Estimated by a model fitted to DFT

When Ag<sub>2</sub>F(10-10)/Co<sub>2</sub>AlSi<sub>2</sub>(01-11) is calculated with ML-r²SCAN+rVV10, the work of separation is 2.26 J m-2.